Machine-learning estimates, not calculations

ML-estimated r²SCAN+rVV10 predicts that Ru(0001) bonded to Si-terminated caesium chloride-structured RuSi(111) (remark: this method has passed no lab check, and failed one on pairs that react) has an ideal work of separation (W_sep) of 4.63 J m-2. ML-estimated r²SCAN+rVV10 predicts that NiSi₃P₄(100) [I4̄2m] with a Rb₂TeCl₆(100) [Fm3̄m] overlayer has a separation work of 0.35 J m-2. ML-estimated r²SCAN+rVV10 predicts that K₃As(0001) [P6₃/mmc] with a TaGe₂(0001) [P6₂22] overlayer (remark: this method failed a lab check: work of separation) has a separation work of 0.73 J m-2. ML-estimated r²SCAN+rVV10 gives Li(110) [Im3̄m] with a RhSi(111) [P2₁3] overlayer a separation work of 2.63 J m-2. ML-estimated r²SCAN+rVV10 predicts that Pa-3 PdSb2(100) on P63/mmc Hf2S(10-12) has a separation work of 2.53 J m-2. ML-estimated r²SCAN+rVV10 predicts that BeS(100) [F4̄3m] with a HgCdTe₂(100) [P4̄m2] [zincblende (110)] overlayer has a separation work of 0.5 J m-2. ML-estimated r²SCAN+rVV10 predicts that CoSn(101̄0) [P6/mmm] with a PtSi(101) [Pnma] overlayer has a separation work of 2.97 J m-2. ML-estimated r²SCAN+rVV10 predicts that InN(0001)A [P6₃mc] with a Mo₃Si(111) [Pm3̄n] overlayer (remark: this method failed a lab check: work of separation) has a separation work of 4.05 J m-2. ML-estimated r²SCAN+rVV10 gives ScRh₃(100) [Pm3̄m] with an Au(111) [Fm3̄m] overlayer a separation work of 3.2 J m-2. ML-estimated r²SCAN+rVV10 gives Zr(0001) bonded to Pb-terminated tetragonal perovskite-structured PbTiO₃(100) (remark: this method failed a lab check: a work of adhesion's change between two substrates) an ideal work of separation (W_sep) of 1.93 J m-2. ML-estimated r²SCAN+rVV10 predicts that BaCO₃(100) [Pnma] with a FeAs₂(010) [Pnnm] overlayer has a separation work of 0.7 J m-2. ML-estimated r²SCAN+rVV10 predicts that Pm-3m LaPb3(111) on R-3m RbSmO2(0001) (remark: this method failed a lab check: work of separation) has a separation work of 0.45 J m-2. ML-estimated r²SCAN+rVV10 gives TlBr(100) [Pm3̄m] with a Pt₂Si(112) [I4/mmm] overlayer (remark: this method failed a lab check: work of separation) a separation work of 0.72 J m-2. ML-estimated r²SCAN+rVV10 predicts that Bi₂O₃(010) [P2₁/c] with a HfTe₅(010) [Cmcm] overlayer (remark: this method failed a lab check: work of separation) has a separation work of 0.19 J m-2. ML-estimated r²SCAN+rVV10 gives P63mc ZnO(11-20) on F-43m LiAlSi(110) a separation work of 1.47 J m-2. ML-estimated r²SCAN+rVV10 predicts that Ti₃AlC₂(0001) [P6₃/mmc] with a MnIr(101) [P4/mmm] overlayer has a separation work of 4.72 J m-2. ML-estimated r²SCAN+rVV10 gives FeNi₃(100) [Pm3̄m] with a TaRu(101) [P4/mmm] overlayer a separation work of 5.01 J m-2. ML-estimated r²SCAN+rVV10 predicts that P63mc BeO(11-20) on Pnma GeS(100) has a separation work of 0.34 J m-2. ML-estimated r²SCAN+rVV10 gives Ni(110) [Fm3̄m] with a TiAl₃(101) [I4/mmm] overlayer a separation work of 4.81 J m-2. ML-estimated r²SCAN+rVV10 predicts that Ti(0001) bonded to MnP-structured NiGe(210) (remark: this method has passed no lab check, and failed one on pairs that react) has an ideal work of separation (W_sep) of 3.77 J m-2. ML-estimated r²SCAN+rVV10 predicts that Cmcm TiSi2(010) on Fm-3m PmPo(100) has a separation work of 1.76 J m-2. ML-estimated r²SCAN+rVV10 predicts that Pt₂Ge₃(100) [Pnma] with a ScS(100) [Fm3̄m] overlayer has a separation work of 1.81 J m-2. ML-estimated r²SCAN+rVV10 predicts that TiGa₃(101) [I4/mmm] with a Mg(0001) [P6₃/mmc] overlayer has a separation work of 1.8 J m-2. ML-estimated r²SCAN+rVV10 gives ZrSi₂(021) [Cmcm] with a Co₂Si(101) [Pnma] overlayer a separation work of 4.19 J m-2.